ML estimates for possibly hypothetical materials (not simulated directly).

Li2NaGaI4 in P2/m | ML-r2SCAN+rVV10 | conduction-band effective mass: 0.50 m0
RuHf2NaO7 in P31, no. 144 | ML-DFT-r2SCAN | conduction-band effective mass: 3.0 m0
Mg2BN2Br in C2/c | ML-r2SCAN+rVV10 | conduction-band effective mass: 0.36 m0
Sm3TaO4Br6 in P63/m | ML-r2SCAN+rVV10 | conduction-band effective mass: 3.2 m0
C12H7BrN2O2S in P-1, no. 2 | ML-r2SCAN+rVV10 | conduction-band effective mass: 6.7 m0
Ge7RuF32 in P-1, no. 2 | ML-DFT-r2SCAN | conduction-band effective mass: 29 m0
OsMg3O6 in P21/c, no. 14 | ML-DFT-r2SCAN | conduction-band effective mass: 3.6 m0
ZrLa2S5 in Pnma, no. 62 | ML-DFT-r2SCAN | conduction-band effective mass: 0.91 m0
CuAg2SbS4 in I-4, no. 82 | ML-r2SCAN+rVV10 | conduction-band effective mass: 0.111 m0
Ba2SrS3 in P-3m1, no. 164 | ML-DFT-r2SCAN | conduction-band effective mass: 0.45 m0
TiMnCa2O6 in P21/c, no. 14 | ML-DFT-r2SCAN | conduction-band effective mass: 0.69 m0
CrSrTeO6 in P312, no. 149 | ML-DFT-r2SCAN | conduction-band effective mass: 21.6 m0
Hg4PH12C12I6Cl3 in R3m, no. 160 | ML-r2SCAN+rVV10 | conduction-band effective mass: 0.63 m0
Mo6TiTl8O24 in C2/m, no. 12 | ML-DFT-r2SCAN | conduction-band effective mass: 6.2 m0
VYCa2O6 in P21/c, no. 14 | ML-DFT-r2SCAN | conduction-band effective mass: 1.35 m0
NpIn2PbBr8 in P-1, no. 2 | ML-r2SCAN+rVV10 | conduction-band effective mass: 19.2 m0
PuBr3Cl in Imma | ML-r2SCAN+rVV10 | conduction-band effective mass: 8.8 m0
SnBa4Te2S6 in Immm, no. 71 | ML-r2SCAN+rVV10 | conduction-band effective mass: 0.40 m0
Sn28Cu4P7H18N15 in Cc, no. 9 | ML-r2SCAN+rVV10 | conduction-band effective mass: 0.58 m0
RuGa3ZrO9 in Pmna, no. 53 | ML-r2SCAN, without spin-orbit coupling, over all directions | conduction-band effective mass: 4.8 m0
AgAuSe in C2/m | ML-DFT-r2SCAN | conduction-band effective mass: 0.31 m0
Ti6Hf4Sr15O35 in P1, no. 1 | ML-r2SCAN+U | conduction-band effective mass: 1.51 m0
NbGdNa4GeSe4S4 in P1, no. 1 | ML-r2SCAN+rVV10 | conduction-band effective mass: 1.63 m0
ReZn2NaN4 in Pmn21, no. 31 | ML-DFT-r2SCAN | conduction-band effective mass: 1.52 m0
Sc2MgLi8Ba2F20 in C2, no. 5 | ML-DFT-r2SCAN | conduction-band effective mass: 23.9 m0
GaTiV2O6 in P1, no. 1 | ML-r2SCAN+U | conduction-band effective mass: 6.5 m0
SrH2 (strontium dihydride) in Pnma, no. 62 | ML-DFT-r2SCAN | conduction-band effective mass: 0.74 m0
Tm2Sn2O7 in Fd-3m | ML-HSE06 with spin-orbit coupling where it matters, over all directions | conduction-band effective mass: 0.35 m0
U2Ca3Na6O12 in Pbca, no. 61 | ML-DFT-r2SCAN | conduction-band effective mass: 39 m0
SnMnRb2Te4 in I-42m, no. 121 | ML-r2SCAN+rVV10 | conduction-band effective mass: 0.48 m0
C8H4Cu2FN5 in C2/c, no. 15 | ML-r2SCAN+rVV10 | conduction-band effective mass: 4.5 m0
Si2Sb2H7 in P-1 | ML-DFT-r2SCAN | conduction-band effective mass: 0.58 m0